Er4RhTe3(010) surface in No. 13 / ML-r2SCAN+rVV10 / vacuum work function 3.5 eV
As2Mn(210) surface in No. 62 / ML-DFT-r2SCAN / vacuum work function 4.8 eV
Co2Ga3(0001) surface in No. 194 / ML-DFT-r2SCAN / vacuum work function 4.5 eV
BCY2(11-2) surface in No. 12 / ML-DFT-r2SCAN / vacuum work function 3.0 eV
hafnium disilicide(100) surface in No. 63 / ML-DFT-PBEsol / vacuum work function 4.3 eV
S2Sc3Si(001) surface in No. 71 / ML-DFT-r2SCAN / vacuum work function 3.0 eV
CoFe7(10-11) surface in No. 166 / ML-DFT-r2SCAN / vacuum work function 4.0 eV
FeSn2Ti4(211) surface in No. 140 / ML-DFT-r2SCAN / vacuum work function 4.1 eV
BGe2NaRu2(001) surface in No. 123 / ML-DFT-r2SCAN / vacuum work function 2.5 eV
Cu3InTe4(001) surface in No. 121 / ML-r2SCAN+rVV10 / vacuum work function 5.4 eV
MgPt(101) surface in No. 123 / ML-DFT-r2SCAN / vacuum work function 4.5 eV
C13V15(130) surface in No. 71 / ML-DFT-r2SCAN / vacuum work function 4.1 eV
NaAl2Ge2 in P63/mmc, (10-12) surface / ML-DFT-PBEsol / vacuum work function 4.0 eV
MgPb2Pd2W6Zr8(111) surface in No. 115 / ML-DFT-r2SCAN / vacuum work function 3.8 eV
NiPdSi2(010) surface in No. 26 / ML-DFT-r2SCAN / vacuum work function 4.7 eV
CaRh4Sn2Y(10-15) surface in No. 187 / ML-DFT-r2SCAN / vacuum work function 3.7 eV
Zr2SrN2 in C2/m, (010) surface / ML-r2SCAN+rVV10 / vacuum work function 2.6 eV
Ba3O4Zr(110) surface in No. 140 / ML-DFT-r2SCAN / vacuum work function 2.4 eV
CaLaV6Re8 in P63/mmc, (0001) surface / ML-DFT-r2SCAN / vacuum work function 2.6 eV
Al3Pd(130) surface in No. 63 / ML-DFT-r2SCAN / vacuum work function 4.3 eV
La9ThSc3N2O9 in P3m1, (0001) surface / ML-DFT-PBEsol / vacuum work function 3.2 eV
Ag6In3Mo3V2Zr3(111) surface in No. 99 / ML-DFT-r2SCAN / vacuum work function 4.1 eV
NaRu3O8 in P-3m1, (01-13) surface / ML-DFT-r2SCAN / vacuum work function 5.9 eV
ordered Hf0.25Zr0.75N(10-17) surface in No. 166 / ML-DFT-r2SCAN / vacuum work function 2.7 eV